Estimated by a model fitted to DFT

silicon, +1 state of Zr(i) by estimated HSE06 -> long-range migration barrier 2.3 eV
3C-SiC (F-43m), beryllium replacing a silicon atom next to a Fe_i interstitial by ML-predicted HSE06 (remark: shallow levels aren't counted) -> location of ε(0/-1) above the valence band edge 1.73 eV